These calculated values have been blurred a little, so none is exact.

The predicted ΔE$_{c}$ (In$_{0.4375}$Al$_{0.5625}$P relative to Al$_{0.4375}$Ga$_{0.5625}$As$_{0.75}$P$_{0.25}$) for the Al$_{0.4375}$Ga$_{0.5625}$As$_{0.75}$P$_{0.25}$/In$_{0.4375}$Al$_{0.5625}$P heterojunction, strained to GaAs (001), using approximate HSE06 + SOC, is about -0.24 eV.
Evaluating the Φ$_{Bn}$ shift for a-Zr$_{0.50}$Si$_{0.50}$/Si interface model 3 with Ga_Si in plane 3 (site 1, 4 Si in the first shell) with approximate HSE06 (VASP, unrelaxed) gives about 0.53 eV.
Going by approximate hybrid DFT (HSE06), the E$_{bind}$ (neutral pair from neutral constituents, energy released on pairing) for Ga on Si's site next to interstitial H in diamond cubic Si (Fd-3m) should be about 2.01 eV.
The entry for a Ta–Ge defect pair (Ta$_\text{Zr}$–Ge$_\text{Zr}$) in m-zirconia records the approximate DFT (r2SCAN) transition level ε(2+/1+) measured from the VBM as about -0.19 eV.
For As interstitial migration in zirconia (ZrO$_{2}$) (P2$_{1}$/c, monoclinic, net charge +5), the upper limit of the migration energy for three-dimensional diffusion at the approximate DFT (r2SCAN) level of theory is 3.09 eV.
The approximate DFT (r2SCAN) data give the dopant segregation energy (interface minus Si bulk) for the sodium interstitial defect at the interface formed by Si$_{0.75}$Ge$_{0.25}$ on the (110) face of silicon (1.19×10¹⁴ cm⁻²) (remark: the alloy is an ordered stand-in) as -0.1 eV.
Estimated rigid work of separation for largely disordered PtTi in contact with HfO$_{2}$, with 2 O/nm² at the interface (remark: a learned potential made the glass) (approximate DFT (r2SCAN)): 4.98 J m-2.
The dopant segregation energy (interface minus Ge bulk) obtained with approximate DFT (r2SCAN) for Ge on (110) Si with Al substitution for either Ge or Si at the interface (0.8×10¹⁴ cm⁻²) is 0.08 eV.
The approximate hybrid DFT (HSE06) result for the 3D migration barrier of Mn interstitial migration in zinc telluride (ZnTe) (F$\bar{4}$3m, zinc-blende, doubly positive, unpaired electrons: 5) is about 1.0 eV.
The E$_{bind}$ (Y$_\text{Zr}$′ + H$_\text{i}^{•}$ ⇌ (Y$_\text{Zr}$-H$_\text{i}$)$^{×}$, energy released on pairing) that approximate hybrid DFT (HSE06) assigns to a H–Y defect pair (H$_\text{i}$–Y$_\text{Zr}$) in HZO (HfZrO$_{4}$) (Pc, ordered mixed crystal) is 0.15 eV.
